Wherever a method is named below, the value is a machine-learned estimate of what it would give, not a calculation or measurement. Some random noise has been added.

Going by ML-HSE06, the neutral-state binding energy for the Co interstitial next to a single Sn atom replacing B in BN (F-43m) should be 0.87 eV.
Within the ML-r2SCAN+rVV10 approximation, the relaxed separation work (lower of the values for leaving the impurity on the film or on the substrate) for Mo(110) deposited over a sheet density of 9.1e14 C atoms per cm² on NaCl(110) (rock salt structure) (remark: this method failed a lab check: a work of adhesion's change between two substrates) takes the value about 0.6 J/m².
Here the complex binding energy (sum of the two neutral formation energies minus that of the neutral pair) for the Zr vacancy and substitutional P on the Zr site in adjacent positions in the zircon, ZrSiO4 lattice is given by ML-HSE06 as about 5.8 eV.
The predicted segregation energy per atom (most stable interface position minus a position inside the semiconductor) for an extra Cr atom between lattice sites at the plane of contact between Mo3Ge and Ge(110) (remark: an idealized interface), using ML-r2SCAN, is -2.9 eV.
For a system consisting of an extra vanadium atom between lattice sites at the Cd/SiGe(110) interface (remark: an idealized interface), the ML-r2SCAN dopant segregation energy is -0.9 eV.
With ML-HSE06, the association energy (energy released on pairing, with all species neutral) for the As_Zn substitutional defect directly beside one Ta atom in place of a host Zn atom in zinc-blende ZnTe is 0.83 eV.
For a defect pair in In0.5Ga0.5As, with In and Ga in alternate (001) planes (the real alloy is mostly random) with the Sr-on-Ga substitution next to an interstitial Cr atom, we find the ML-HSE06 association energy (energy released on pairing, with all species neutral) to be about 1.6 eV.
The ML-r2SCAN prediction for the relaxed film-substrate work of separation of a film of Pd(111) on spinel-type MgAl2O4(001) with an amount of F equivalent to 3/4 ML at the interface (remark: not checked against measurements) is 0.8 J/m2.
[ML-HSE06] The binding energy for a pair of adjacent defects in SiGe, ordered as zinc blende (the real alloy is random) comprising Ag on the Ge sublattice and Nb at an interstitial site (remark: all defects neutral) is 1.5 eV.
ML-r2SCAN | Ir(111) on Ti-ended Mn5Si3-type Ti5Si3(10-11) with Cr at an areal density of 7.4 nm^-2 trapped beneath the film (remark: not checked against measurements) | relaxed adhesion energy (work per area to split the interface, minimized over which surface keeps the impurity) | 4.9 J/m²
The pair dissociation energy (energy needed to split the neutral pair into isolated neutral defects) for Ca on a host lattice site and an interstitial Sc atom side by side in Si (Fd-3m), according to ML-HSE06, is 2.8 eV.
For a system consisting of an extra Ag atom between lattice sites at the interface of Ge(110) with an overlayer of Sr5Ge3 (remark: an idealized interface), the ML-r2SCAN segregation energy is -2.2 eV.
As for a single Cl atom replacing O as a nearest neighbour of H substituting for O in anatase TiO2 (remark: all defects neutral), the pair binding energy with ML-HSE06 comes out at 1.8 eV.
Using ML-HSE06, we find that the binding energy for the Si vacancy next to one Pt atom in an interstitial position in SiGe, ordered as zinc blende (the real alloy is random) (remark: all defects neutral) is about 3.6 eV.
When the Pd(111)/rutile-type RuO2(100) boundary decorated with a sheet density of 1.4e15 C atoms per cm² (remark: not checked against measurements) is treated with ML-r2SCAN, the interfacial work of separation is 1.6 J/m2.
Property: pair dissociation energy (energy needed to split the neutral pair into isolated neutral defects); system: a defect pair in rutile GeO2 with an extra Mn atom between lattice sites next to the B_i defect; ML-HSE06 value: -0.55 eV.
For the SiB3V cluster in Ge (Fd-3m), the full dissociation energy (cost of separating the cluster into a vacancy and individual dopants, all neutral) at the ML-HSE06 level of theory is 0.1 eV.
